Rough figures, taken from calculations and perturbed at random

{"formula": "c-indium oxide", "case": "complex of Hf incorporated on the In sublattice and an O self-interstitial", "xc": "approximate HSE06", "E_bind ((Hf_In–O_i) (q = -1) formed from Hf_In (q = +1) + O_i (q = -2), positive = bound) [eV]": 1.45}
{"formula": "C", "sg": "Fd-3m", "case": "N on C's site next to Sn on C's site", "xc": "approximate HSE06", "E_bind (neutral pair from neutral constituents, positive = bound) [eV]": 1.34}
{"formula": "zircon-type hafnium silicate", "case": "interstitial Cl (Cl_i) diffusion, charge state -1", "xc": "approximate r²SCAN", "remark": "In r2SCAN a form with the displaced host atom further from the guest, or the host further rearranged, lies up to 0.6 eV below the lowest compact form", "[0 0 1] migration barrier [eV]": 0.02}
{"formula": "silicon-I", "case": "complex of a substitutional Al dopant and a substitutional Bi dopant", "xc": "approximate HSE06", "E_bind (neutral pair from neutral constituents, positive = bound) [eV]": 1.98}
{"formula": "wurtzite GaN", "sg": "P63mc", "case": "Ge on Ga's site next to Sc on Ga's site", "xc": "approximate HSE06", "E_bind (Fermi level in the middle of the gap, positive = bound) [eV]": -0.41}
{"formula": "α-quartz SiO2", "sg": "P3221", "case": "P on Si's site next to a vacancy of O", "xc": "approximate HSE06", "remark": "P_Si–v_O(+3) may not be converged", "E_bind (Fermi level at the valence band maximum, positive = bound) [eV]": -2.11}
{"formula": "rutile titanium dioxide", "case": "interstitial Pt (Pt_i) diffusion, charge state +2", "xc": "approximate r²SCAN", "[0 0 1] migration barrier [eV]": 1.11}
{"formula": "zinc-blende InP", "sg": "F-43m", "case": "Si on In's site next to a vacancy of P", "xc": "approximate HSE06", "E_bind ((Si_In–V_P) (q = +2) formed from Si_In (q = +1) + V_P (q = +1), positive = bound) [eV]": -0.58}